Values estimated by a neural network for materials that may not exist (not simulated directly)

We ran ML-DFT-r2SCAN on PdPb2/GaN(000-1) and found that its interfacial energy γ is 1.54 J m⁻².

We ran ML-DFT-r2SCAN on Ti2In5 on Ge(110) and found that its interfacial energy γ is 0.71 J m⁻².

We ran ML-DFT-r2SCAN on RhBi/β-Ga2O3(100) and found that its interfacial energy γ is 1.12 J m⁻².

We ran ML-DFT-r2SCAN on CaSi on 4H-SiC(000-1) and found that its interfacial energy γ is 1.82 J m⁻².

When TiAl3/InAlP2(001) is calculated with ML-DFT-r2SCAN, the interfacial energy γ is 0.71 J m⁻².

We ran ML-DFT-r2SCAN on HfGa2/GaN(0001) and found that its interfacial energy γ is 0.66 J m⁻².

We ran ML-DFT-r2SCAN on Rh3Se8/CdZnTe2(110) and found that its interfacial energy γ is 0.58 J m⁻².

We ran ML-DFT-r2SCAN on Zr5Si3/AlGaAs2(110) and found that its interfacial energy γ is 0.48 J m⁻².

We ran ML-DFT-r2SCAN on VIr3 on β-Ga2O3(-201) and found that its interfacial energy γ is 2.21 J m⁻².

When Ni5Ga3/F-terminated diamond(100) is calculated with ML-DFT-r2SCAN, the interfacial energy γ is -2.65 J m⁻².

We ran ML-DFT-r2SCAN on Hf2Si/AlAs(001) and found that its interfacial energy γ is 0.84 J m⁻².

When Nb2AlC/GaSb(100) is calculated with ML-DFT-r2SCAN, the interfacial energy γ is 0.77 J m⁻².

When Mo8P5/Si(100) is calculated with ML-DFT-r2SCAN, the interfacial energy γ is 1.26 J m⁻².

We ran ML-DFT-r2SCAN on CuSe2/c-BN(001) and found that its interfacial energy γ is 4.00 J m⁻².

We ran ML-DFT-r2SCAN on TaNi2/Si(110) and found that its interfacial energy γ is 0.04 J m⁻².

We ran ML-DFT-r2SCAN on VPt2 on 6H-SiC(0001) and found that its interfacial energy γ is 1.10 J m⁻².

We ran ML-DFT-r2SCAN on NiGa/Si(111), with interfacial Cl and found that its interfacial energy γ is 0.28 J m⁻².

When Rh on GaP(001) is calculated with ML-DFT-r2SCAN, the interfacial energy γ is -0.76 J m⁻².

We ran ML-DFT-r2SCAN on YIn on Si(111), with segregated Pt and found that its interfacial energy γ is -0.54 J m⁻².

We ran ML-DFT-r2SCAN on PdSn on InGaAs2(110) and found that its interfacial energy γ is 0.74 J m⁻².

When RhIn/GaN(000-1) is calculated with ML-DFT-r2SCAN, the interfacial energy γ is 1.69 J m⁻².

We ran ML-DFT-r2SCAN on ErBi on Si(001) and found that its interfacial energy γ is 0.85 J m⁻².

We ran ML-DFT-r2SCAN on Nb4N5/AlGaSb2(110) and found that its interfacial energy γ is 1.35 J m⁻².

We ran ML-DFT-r2SCAN on Ti3Pd5/Si(100) and found that its interfacial energy γ is -0.01 J m⁻².